Estimates, from a fitted model

# ML-estimated band-gap energy [eV]; ML-estimated Young modulus [GPa]; ML-estimated energy of formation [eV/atom]
As₀.₉₄P₁.₀₆Pt: 0.46, 274, -0.69
Li(NbO₃)₂: 3.7, 146, -2.77
RbDyCdS₃ (#63): 3.2, 48.1, -1.65
TlTaO₄ (#63): 3.1, 150, -2.14
TbNbSe₄ (#15): 1.0, 67, -1.34
K5Zr2F13: 8.2, 42.3, -3.61
Rb₂PCuS₄: 2.6, 26.4, -0.92
Sr₀.₁Ba₁.₉Si: 0.68, 31.6, -0.40
V1.4Sb0.6Pb4Si6O21: 3.3, 97, -2.48
Cs₀.₉Rb₀.₁CaCO₃F: 6.7, 62, -2.65
Sb₁.₉Cr₀.₁Te₃: 0.26, 46.4, -0.13
SrBiAl₀.₀₁B₀.₉₉O₄: 3.6, 83, -2.41
Hf₂Te₄Br₂O₁₁: 3.9, 55, -1.90
Sr₃Bi₄S₉: 1.1, 63, -1.10
Rb₂Ag₄Pt₃N₁₂O₂₄: 2.3, 33.0, -0.35
Eu₃In₂N₄ (#58): 0.66, 132, -0.87